These calculated values have been blurred a little, so none is exact

approximate HSE06 gives the As_N–Mn_Ga center in wurtzite GaN a transition level above valence band (0/-1) of 1.97 eV. approximate HSE06 gives the Se_Si–Zn_Si center in diamond cubic Si (remark: at or just beyond a band edge in HSE06) a transition level above valence band (0/-1) of 1.94 eV. approximate HSE06 gives the C_Si–V_Si center in beta-Si3N4 (P6_3/m) (remark: C_Si–v_Si(+1) can rearrange into a lower defect; the host may rearrange around C_Si–v_Si(+1); C_Si–v_Si can rearrange into a lower defect) a transition level above valence band (+1/0) of 0.45 eV. approximate HSE06 gives the Si_Ge–V_Ge center in rutile GeO2 (P4_2/mnm) (remark: Si_Ge–v_Ge(-4) may not be converged; Si_Ge–v_Ge can rearrange into a lower defect) a transition level above valence band (-3/-4) of 1.78 eV. approximate HSE06 predicts that N on O's site next to N on O's site in β-Ga2O3 (C2/m) has a transition level above valence band (+3/+2) of 1.96 eV. approximate HSE06 gives the C_O–V_O center in corundum (Al2O3) (remark: the host may rearrange around C_O–v_O(+8); C_O–v_O(+8) may not be converged; C_O–v_O(+6) can rearrange into a lower defect; the host may rearrange around C_O–v_O(+6); C_O–v_O(+6) may not be converged) a transition level above valence band (+8/+6) of 0.05 eV. approximate HSE06 predicts that the W_Hf–V_Hf center in monoclinic HfZrO4 (Pc) (an ordered alloy) (remark: W_Hf–v_Hf(-5) may not be converged; some electrons of W_Hf–v_Hf(-7) may be the host's own; W_Hf–v_Hf(-7) may not be converged; W_Hf–v_Hf can rearrange into a lower defect; a level of W_Hf–v_Hf may be missing) has a transition level above valence band (-5/-7) of 5.11 eV. approximate HSE06 predicts that the B_N–H_i center in h-BN has a transition level above valence band (0/-1) of 2.99 eV. approximate HSE06 predicts that Cl on O's site next to interstitial H in monoclinic ZrO2 (P21/c) has a transition level above valence band (+4/+2) of 0.65 eV. approximate HSE06 predicts that the C_N–Ga_Al center in wurtzite AlN (remark: C_N–Ga_Al(+5) may not be converged) has a transition level above valence band (+5/+1) of 0.7 eV. approximate HSE06 predicts that the Ga_Si–V_C center in 4H-SiC has a transition level above valence band (+1/0) of 2.13 eV. approximate HSE06 gives the Nb_Hf–S_O center in baddeleyite-type HfO2 (remark: a level of Nb_Hf–S_O may be missing) a transition level above valence band (+3/+1) of 1.29 eV. approximate HSE06 predicts that the Zr_Si–Cu_i center in low quartz (SiO2) (remark: the host may rearrange around Zr_Si–Cu_i(-1)) has a transition level above valence band (+1/-1) of 5.87 eV. approximate HSE06 gives the N_P–Zn_In center in ZB InP (remark: at or just beyond a band edge in HSE06) a transition level above valence band (0/-1) of -0.17 eV. approximate HSE06 gives the O_C–P_C center in cubic diamond (C) a transition level above valence band (+1/0) of 1.81 eV. approximate HSE06 predicts that the F_O defect in cubic Y2O3 has a transition level above valence band (+1/-1) of 4.98 eV.